Estimates, from a fitted model

Each compound, then its ML-estimated band gap [eV]
K<sub>4</sub>CaSn<sub>2</sub>Te<sub>3</sub>O<sub>15</sub>, 3.7
Sr<sub>2</sub>Ti<sub>0.57</sub>V<sub>0.43</sub>WO<sub>6</sub>, 0.70
AgNdGeSe<sub>4</sub>, 1.8
Ga0.06Cr0.94O, 2.0
P2<sub>1</sub>/c Rh<sub>2</sub>VNiO<sub>6</sub>, 1.0
Sr<sub>3</sub>Mg<sub>12</sub>Sb<sub>10</sub>, 1.0
BaYSbO, 1.2
LiAl0.92Fe0.08O2, 4.9